Surrogate-model predictions

[ML-predicted r²SCAN+rVV10] Ni₃Sn₄(20-1)/Zn₂V₂O₇(110) (remark: this method failed a lab check: work of separation): work of separation = 0.79 J/m²
[ML-predicted r²SCAN+rVV10] MoO₂(100) (tugarinovite structure) covered by Fe(110) (remark: this method has passed no lab check, and failed one on pairs that react): work of separation = 2.62 J/m²
[ML-predicted r²SCAN+rVV10] Ag₃Sn(001)/LiPb(11-20): work of separation = 1.08 J/m²
[ML-predicted r²SCAN+rVV10] C2/m NbAs2(20-1) on Pm-3m Ti3AlN(100): work of separation = 2.74 J/m²
[ML-predicted r²SCAN+rVV10] LaGa₂(10-12)/NbO(100): work of separation = 2.62 J/m²
[ML-predicted r²SCAN+rVV10] TeO₃(01-12)/Te₂O₅(001): work of separation = 2.12 J/m²
[ML-predicted r²SCAN+rVV10] cubic TaN(100)/LaMg₃(110): work of separation = 2.08 J/m²
[ML-predicted r²SCAN+rVV10] Pnma PtGe(001) on Fm-3m Co2MnGa(100): work of separation = 3.27 J/m²